Crystal; Space group; Case; Method; Remark; Result
monoclinic ordered Rb0.5Li0.5BaSrReN4; P2_1/m; -; ML-r2SCAN; -; lattice vibrational free energy at 298 K 16 meV/atom
Sc2Al9Ga2Ni2; Cmmm; -; ML-r2SCAN; -; visible transmittance T_vis at a film thickness of 10 nm 15.2 %
rhombohedral Cu2H24C20N3Cl3O9; R-3m; at 300 K; ML-r2SCAN; -; κL along c 1.18 W m⁻¹ K⁻¹
Ba3Al2As4; Pnnm; at 300 K; ML-r²SCAN+rVV10; -; tunnelling contribution as a percentage of thermal conductivity 7.7
Ag4Sb; I4/m; -; ML-r2SCAN; -; C_abs/V of a small sphere in water (700–1350 nm) 4.09 μm²/μm³
SrCa3Ge2; Pmc21; In on Ge's site, in the growth that favours it most; ML-r²SCAN with HSE06 band edges; further charges may be stable; energy of formation for net charge +1 with the electron chemical potential at the VBM 0.54 eV
monoclinic ordered CuInSe1.5S0.5; C2; point defect Mg_In; ML-r²SCAN with HSE06 band edges; further charges may be stable; Ec − ε(-/0) 0.84 eV
orthorhombic Bi2AuGa3; Fmmm; -; ML-r2SCAN; -; DOS at EF 0.359 per eV per atom